Estimates, from a fitted model

For each compound: ML-estimated total thermal conductivity [W m⁻¹ K⁻¹]; ML-estimated compression modulus [GPa]
La4TiS4O4 (C2/m): 1.52 88
Na4 Te4 Zr1: 0.94 16.7
Li0.94K0.06InSe2: 3.13 34.5
hexagonal Na2.85Nb0.15Bi (P63/mmc): 1.12 21.8
In1 S3 Sc1: 2.64 46.4
Ag0.8Li0.2Tl2I3: 0.247 17.6
Pd1 Sb1 Ti1: 3.09 113
TbTe2: 18.0 64
FeSbSe: 5.9 101
MnBeBi: 6.9 54
Br1 Cl1: 1.24 7.5
LiEr0.02Al0.98F4: 6.3 76
Bi2 O5 P2 S1: 1.58 42.6
La2 O12 Te3: 2.71 102
La1 Li1 Se2: 1.71 44.3
Ca1 Se3 Sn1: 0.93 41.1
Cd0.8Be0.2Se: 2.27 59
Cs2 Ge1 La2 O18 Te4: 1.78 66
B3 Ba4 Te10 Tm1: 0.64 24.9
Ga1 O2 Rb1: 4.24 74
cubic Ce0.81La0.19O1.915 (Fm-3m): 6.9 188
K3 P6 Sn5: 2.36 32.4
Be1 Ge1 P2: 56 93
As2 Mg1 Sr2: 1.47 42.4